Estimated by a model fitted to DFT

I41/amd WB(001) on Pnma CoB(001) / ML-r2SCAN+rVV10 / work of separation 4.73 J/m²
SnO (001) [P4/nmm]/NaBr (100) [Fm-3m] interface / ML-r2SCAN+rVV10 / work of separation 0.2 J/m²
ZrN (100) [Fm-3m]/Pd (111) [Fm-3m] interface / ML-r2SCAN+rVV10 / work of separation 3.48 J/m²
YCu5 (0001) [P6/mmm]/Se (10-10) [P3_121] interface / ML-r2SCAN+rVV10 (remark: this method failed a lab check: work of separation) / work of separation 2.94 J/m²